Formula, Space group, System, Functional, Remark, Result
V3La3GeP2Se3, Amm2, -, ML-r²SCAN+rVV10, -, maximum plasma energy ħω_p 1.78 eV
HC4SeIBr, P6_3mc, -, ML-r²SCAN+rVV10 shifted to the HSE06 gap, -, constringence 13.4
NaKCd2P2, R-3m, at 300 K, ML-r²SCAN+rVV10, -, frequency at which the normalised accumulated lattice thermal conductivity reaches 50% 51.1 cm^-1
Sn3Ba4O10, I4/mmm, interstitial H atom, ML-DD-RSH-CAM, further charges may be stable, transition level ε(+1/0) measured down from the CBM 0.27 eV